MnV17O18 (space group Pmmm) was studied in ML-DFT (r2SCAN), where its spontaneous magnetization equals 0.003 T.